Estimates, from a fitted model

# ML-estimated band gap E_g [eV]; ML-estimated nanoindentation hardness [GPa]; ML-estimated formation enthalpy per atom [eV/atom]
Rb₀.₅SiPb₁.₇₅S₀.₈Se₃.₂ | 1.75, 1.2, -0.66
NaV4ZnO8 | 1.00, 10, -2.44
DySCl | 3.53, 2.2, -2.47
BaAl₁.₉₆Ga₀.₀₄O₄ (space group P2₁) | 6.46, 7.3, -3.44
Ag₂BaSrP₂ | 1.10, 3.2, -0.81
Ag₂BeSiSe₃.₈₈S₀.₁₂ | 2.75, 2.6, -0.49
RbPrSe₁.₉₈Cl₀.₀₂ | 2.90, 1.5, -1.97
Sr₂MgFe₂O₆ | 2.24, 6.7, -2.53